Machine-learning estimates, not calculations

Within ML-HSE06, a single Br atom replacing O paired with I occupying one O site at nearest-neighbour distance in α-Al2O3 is found to have a binding energy (positive if they attract) (Br_O(+1) + I_O(-1) → Br_O–I_O(0)) of 1.24 eV.
The F_C-Na_Si complex in 4H-SiC was studied in ML-HSE06 (remark: shallow levels aren't counted), where its thermodynamic charge transition level (+1/0) from the valence band equals 1.17 eV.